Machine-learned estimates follow: all values approximate what the named method would give, and none is a calculation or measurement. Some random noise has been added.

This section concerns the LaGa₂ (relaxed from COD 8101139)/Si(110) interface with interstitial Ru (remark: an idealized interface), whose interface segregation energy (referenced to the dopant inside the semiconductor, negative if the best interface site attracts it) in ML-r2SCAN is -2.19 eV.
Within ML-r2SCAN, the minimum segregation energy (interface minus semiconductor interior, at the most favourable site) for one Au atom in an interstitial position located at the Si(100)/W boundary (remark: an idealized interface) comes to -3.1 eV.
Checked the ML-r2SCAN best-site segregation energy (interface minus semiconductor interior) for C₄₉-TiSi₂ on Ge(100) with the Pd_i defect at the interface (remark: an idealized interface) and got -1.9 eV.
If you need the dopant segregation energy (best interface site relative to the semiconductor interior, negative if the interface is preferred) for an extra F atom between lattice sites at the boundary between SiGe(110) and a film of Mo₃Ge (remark: an idealized interface), ML-r2SCAN gives about -0.6 eV.
The table lists the ML-r2SCAN dopant segregation energy (best interface site relative to the semiconductor interior, negative if the interface is preferred) for the Al-on-Ge substitution at the interface that Ge(111) forms with Er₅Si₃ (remark: an idealized interface) as -0.4 eV.
The segregation energy per dopant atom obtained with ML-r2SCAN for Sb substituting for Si in the interfacial region of Ni₃B/Si(110) (remark: an idealized interface) is -0.4 eV.
The ML-r2SCAN number for the minimum segregation energy (interface minus semiconductor interior, at the most favourable site) of Se on a host lattice site at the junction of NiSi (MnP type) and SiGe(110) (remark: an idealized interface) is about -1.9 eV.
We report the ML-r2SCAN interface segregation energy for the Ca₅Si₃/Ge(100) interface with an interstitial Cr atom (remark: an idealized interface) as -2.0 eV.
[ML-r2SCAN] The interfacial segregation energy for interstitial N at the junction of Ca₅Ge₃ (relaxed from COD 1525750) and Si(100) (remark: an idealized interface) is -1.8 eV.
The ML-r2SCAN prediction for the minimum segregation energy (interface minus semiconductor interior, at the most favourable site) of an interstitial B atom where Y₂O₃ meets SiGe(100) (remark: an idealized interface; a learned potential made the glass) is -1.6 eV.
Based on ML-r2SCAN, the segregation energy per atom (most stable interface position minus a position inside the semiconductor) for an extra S atom between lattice sites at the junction of YSe and Si(100) (remark: an idealized interface) is estimated at -3.5 eV.
[ML-r2SCAN] The dopant segregation energy (best interface site relative to the semiconductor interior, negative if the interface is preferred) for an interstitial Sc atom at the plane of contact between Sc₃Si₅ and Si(100) (remark: an idealized interface) is -1.18 eV.
